Machine-learning estimates, not calculations

1. 4H-SiC, Sc_Si–V_Si complex carrying total charge -1: surrogate r2SCAN migration barrier 4.17 eV
2. tetragonal ZrO2, +1 state of K atom at an interstitial site: ML-estimated HSE06 migration barrier 1.63 eV
3. GaP in F-43m, Au interstitial [+1], zinc-blende: ML-predicted r2SCAN diffusion barrier 0.55 eV